Approximate values: calculated results with some random noise added.

Note on aluminum-vacancy-assisted migration of aluminum-site magnesium in fcc Al: vacancy formation energy (VFE) with approximate DFT (r2SCAN) is about 1.17 eV.
We report the approximate DFT (r2SCAN) vacancy formation energy (VFE) for silver-vacancy-assisted migration of silver-site molybdenum in fcc Ag as about 0.51 eV.
With approximate DFT (r2SCAN), the vacancy formation energy (VFE) for tantalum-vacancy-assisted migration of tantalum-site silicon in bcc Ta is 3.40 eV.
Result for Ga migration by the vacancy mechanism in W (Im-3m, bcc, on W's site, paired with a vacancy of W), approximate DFT (r2SCAN) level, vacancy formation energy (VFE): about 3.7 eV.
For the vacancy formation energy (VFE) of molybdenum-vacancy-assisted migration of molybdenum-site gallium in bcc Mo, approximate DFT (r2SCAN) yields 3.3 eV.
Using approximate DFT (r2SCAN), we find that the vacancy formation energy (VFE) for molybdenum-vacancy-assisted migration of molybdenum-site zirconium in bcc Mo is 2.9 eV.
